Within ML-r2SCAN+rVV10 with HSE06 band edges, monolayer BiOBr on Al(110) (remark: this method failed a lab check) is found to have a Φ_Bn of -0.51 eV.
Within ML-r2SCAN+rVV10 with HSE06 band edges, the ML WSi2N4/Cu(111) interface (remark: this method failed a lab check) is found to have a Φ_Bn of 1.23 eV.
the ML MoSe2/Ag(100) interface was studied in ML-r2SCAN+rVV10 with HSE06 band edges (remark: this method failed a lab check), where its Φ_Bn equals 0.53 eV.
Within ML-r2SCAN+rVV10 with HSE06 band edges, the ML MoSSe (Se side down)/Rh(100) interface (remark: this method failed a lab check) is found to have a Φ_Bn of 1.04 eV.
monolayer PtS2 on TiSe2 was studied in ML-r2SCAN+rVV10 with HSE06 band edges (remark: this method failed a lab check), where its Φ_Bn equals 1.18 eV.
Within ML-r2SCAN+rVV10 with HSE06 band edges, the ML Bi2Te3/ZrTe2 interface (remark: this method failed a lab check) is found to have a Φ_Bn of -0.07 eV.
the ML PbI2/Ti3C2Cl2 interface was studied in ML-r2SCAN+rVV10 with HSE06 band edges (remark: this method failed a lab check), where its Φ_Bn equals 0.38 eV.
Within ML-r2SCAN+rVV10 with HSE06 band edges, the ML Bi2Te3/Ru(0001) interface (remark: this method failed a lab check) is found to have a Φ_Bn of -0.72 eV.
Within ML-r2SCAN+rVV10 with HSE06 band edges, the ML WSSe (Se side down)/CoSi2(111) interface (remark: this method failed a lab check) is found to have a Φ_Bn of 1.68 eV.
Within ML-r2SCAN+rVV10 with HSE06 band edges, monolayer GaS on WSi2(110) (remark: this method failed a lab check) is found to have a Φ_Bn of 0.59 eV.
the ML InSe/NbN(100) interface was studied in ML-r2SCAN+rVV10 with HSE06 band edges (remark: this method failed a lab check), where its Φ_Bn equals 0.27 eV.
the ML GeS/Ni(100) interface was studied in ML-r2SCAN+rVV10 with HSE06 band edges (remark: this method failed a lab check), where its Φ_Bn equals 0.88 eV.